Estimated by a model fitted to DFT

| compound | theory | W_sep [J/m2] |
|---|---|---|
| tetragonal Pd4S (001)/Co2Si-type Ni2Ge (100) | surrogate r²SCAN+rVV10 | 3.52 |
| Cc Cu2SiSe3(010) on Fd-3m La2Hf2O7(110) | surrogate r²SCAN+rVV10 | 0.97 |